Machine-learning estimates, not calculations

## Ge (germanium), defect pair of substitutional sodium and substitutional molybdenum
ML-estimated HSE06 results
remark: shallow levels aren't counted
E(+/0) - E_VBM: 0.08 eV

## 4H-silicon carbide (#186), defect pair of a carbon interstitial and a zinc atom occupying a silicon lattice site
estimated HSE06 results
pair binding energy for Zn_Si^0 + C_i^2+ → (Zn_Si-C_i)^2+ (energy cost of separating the pair): 2.63 eV

## monoclinic HfO2 (P21/c), La on Hf's site next to interstitial Ni
surrogate HSE06 results
remark: shallow levels aren't counted
donor ionization energy (+/0): 3.19 eV

## GaP (gallium(III) phosphide), defect pair of a phosphorus monovacancy and a scandium atom occupying a gallium lattice site
ML-HSE06 results
pair binding energy for Sc_Ga^0 + V_P^3- → (Sc_Ga-V_P)^3- (energy cost of separating the pair): 0.83 eV

## α-aluminium oxide (#167), defect pair of a nickel interstitial defect and a tin atom occupying an aluminum lattice site
ML-estimated HSE06 results
remark: shallow levels aren't counted
E(2+/+) - E_VBM: 3.44 eV

## SiO2 (silicon dioxide) (#154), phosphorus hopping between interstitial positions, α-quartz, triply positive
surrogate r2SCAN results
migration barrier: 1.27 eV

## wurtzite beryllia (#186), defect pair of a copper interstitial defect and a calcium atom occupying a beryllium lattice site
ML-HSE06 results
pair binding energy for neutral defects (energy cost of separating the pair): 0.75 eV

## tetragonal strontium titanium oxide (#140), defect pair of a strontium monovacancy and a zirconium atom occupying a titanium lattice site
ML-estimated HSE06 results
remark: shallow levels aren't counted
E(0/2-) - E_VBM: 0.65 eV

## GaN (gallium(III) nitride), defect pair of a scandium atom occupying a gallium lattice site and a lanthanum atom occupying a gallium lattice site
ML-estimated HSE06 results
pair binding energy for EF at midgap (energy cost of separating the pair): 0.03 eV

## InP (indium(III) phosphide), defect pair of a copper interstitial defect and a zirconium atom occupying an indium lattice site
ML-HSE06 results
pair binding energy for neutral defects (energy cost of separating the pair): -0.24 eV

## anatase TiO2 (I41/amd), Si on Ti's site next to Y on Ti's site
ML-HSE06 results
remark: shallow levels aren't counted
acceptor ionization energy (0/-): 1.11 eV

## Ga2O3 (gallia) (#12), scandium hopping between interstitial positions, β-phase, triply positive
estimated r2SCAN results
migration barrier: 0.85 eV

## cubic indium sesquioxide, defect pair of a sodium atom occupying an indium lattice site and a beryllium atom occupying an indium lattice site
ML-estimated HSE06 results
pair binding energy for EF at midgap (energy cost of separating the pair): 0.95 eV

## InGaZnO4 (IGZO) (#10), defect pair of an indium monovacancy and a potassium atom occupying an indium lattice site, modeled as an ordered alloy
ML-predicted HSE06 results
remark: shallow levels aren't counted
E(4-/5-) - E_VBM: 2.51 eV

## AlN (aluminum nitride), defect pair of an aluminum monovacancy and an iron atom occupying an aluminum lattice site
ML-predicted HSE06 results
pair binding energy for neutral defects (energy cost of separating the pair): 0.27 eV

## β-silicon nitride (#176), defect pair of a gallium atom occupying a nitrogen lattice site and a carbon atom occupying a silicon lattice site
ML-predicted HSE06 results
remark: shallow levels aren't counted
E(2+/+) - E_VBM: 1.64 eV